Surrogate-model predictions

compound & symmetry & system & method & result \\
\hline
monoclinic HfO2 & P21/c & nearest-neighbor pair of Zr in place of one Hf atom and Nb on the Hf site & ML-HSE06 & binding energy (attraction positive) for Nb_Hf(-1) + Zr_Hf(0) → Nb_Hf–Zr_Hf(-1) 0.02 eV \\
4H-SiC & - & complex of phosphorus substituting for carbon and an extra, interstitial chlorine atom & ML-predicted HSE06 & energy lowering upon pairing, P_C(+1) + Cl_i(-1) → P_C–Cl_i(0) 0.56 eV \\